Neural-network predictions (not simulated directly)

With ML-r2SCAN meta-GGA, we obtain for Rb2CaP2O7 in P1 a rigidity modulus of 18.2 GPa.